Approximate values from a learned model for materials that may not exist (not calculations)

compound, space group, case, functional, remark, result
amorphous Sr0.76Ti0.15Ge0.09O1.24, -, -, ML-r2SCAN+rVV10, a learned potential made the glass, modulus of elasticity in tension 59 GPa
Ge(110) with an ErSi overlayer, -, -, ML-r2SCAN with HSE06 band edges, this method failed a lab check; 4f levels left out, n-type barrier height 0.53 eV
Sr3In2P4O16, "P2_1/c, #14", -, ML-r2SCAN, -, static k value 9.1
Al(001) on C(111) (diamond structure), -, -, ML-r2SCAN+rVV10 with HSE06 band edges, -, n-type barrier height 3.97 eV
monolayer SnS supported on RhTe2, -, -, ML-r2SCAN+rVV10, -, unrelaxed separation energy per unit area 0.40 J/m²
Ga0.4375Al0.5625Sb/CdTe0.25S0.75 interface on Zn0.9375Mg0.0625Te(110), -, -, ML-HSE06 + SOC, this method failed a lab check, conduction band offset ΔEc (positive if lower in Al0.5625Ga0.4375Sb) -1.08 eV
Ca3Ge3Te6P2S3, Cc, at 300 K, ML-r2SCAN, -, phonon thermal conductivity of the isotopically pure crystal 0.44 W/m·K
BeSr on amorphous ZrO2, -, -, ML-r2SCAN, a learned potential made the glass; this method failed a lab check, effective work function 3.54 eV
CdSe0.4375S0.5625/In0.1875Al0.625Ga0.1875As0.1875Sb0.8125 interface on GaSb(001), -, -, ML-HSE06 + SOC, this method failed a lab check, conduction band offset ΔEc (positive if lower in CdS0.5625Se0.4375) 1.05 eV
monolayer GaSe supported on Ti3C2Cl2, -, -, ML-r2SCAN+rVV10 with HSE06 band edges, this method failed a lab check, n-type barrier height 1.24 eV
Ca4LaO(BO3)3, Cm, Li on Ca's site, ML-HSE06, further charges may be stable, (0/-) level relative to the valence band maximum 0.67 eV
Sr4Ru3O10, Cmce, (001) surface, ML-r2SCAN, -, electron work function 4.09 eV
In2Mg10Ba, "Fmmm, #69", (131) slab, ML-r2SCAN, -, surface energy σ 0.71 J/m²
ordered Sr0.75Ca0.25CdGe, "P4/mmm, #123", -, ML-r2SCAN, -, ρ(300 K) 57 μΩ·cm
La6SnSe10, R-3m, -, ML-r2SCAN+rVV10, -, estimated energy gap 1.70 eV
In0.1875Al0.25Ga0.5625P/GaP0.875As0.125 interface on Al0.5625Ga0.4375P(001), -, -, ML-HSE06 + SOC, this method failed a lab check, valence band offset ΔEv (positive if lower in GaAs0.125P0.875) -0.16 eV
SrSn(111)/TlF(100) interface, -, -, ML-r2SCAN+rVV10 with HSE06 band edges, this method failed a lab check, n-type barrier height 0.43 eV
Ir4Sr4O11, "P1, #1", temp. 300 K, ML-r2SCAN, -, phonon thermal conductivity of the isotopically pure crystal 2.12 W/m·K
Ni3Ge3V2O12, "C2/m, #12", -, ML-r2SCAN+U, -, E_form -1.89 eV per atom
MgCuLi4Ge2, "P-4m2, #115", (112) slab, ML-r2SCAN+rVV10, -, surface energy σ 0.94 J/m²
Al6InN4, "Cmcm, #63", "neutral vacancy on the nitrogen sublattice (VN), N-rich chemical potentials", ML-r2SCAN, -, ΔEf 3.71 eV
"amorphous silicon lanthanum aluminum oxynitride (La/(Si+La+Al) = 0.12, Al/(Si+La+Al) = 0.06, N/(N+O) = 0.5)", -, -, ML-r2SCAN, a learned potential made the glass, static dielectric constant 9.2
Sr in Ni at 650 K, -, -, ML-r2SCAN, -, free energy change per solute atom on segregation from the bulk to grain boundaries -2.18 eV
In, "Fm-3m, #225", isolated Sr solute atom, ML-r2SCAN, -, dissolution energy from the elemental solute -1.37 eV